Surrogate-model predictions

## HfO2 (space group Pca21), C on Hf's site next to P on O's site
ML-estimated HSE06 results
remark: shallow levels aren't counted
(5+/7+) defect level above the top of the valence band: 1.14 eV

## diamond cubic Si, defect pair of a substitutional S impurity and the Co interstitial
ML-estimated HSE06 results
remark: shallow levels aren't counted
(0/+) defect level above the top of the valence band: 1.01 eV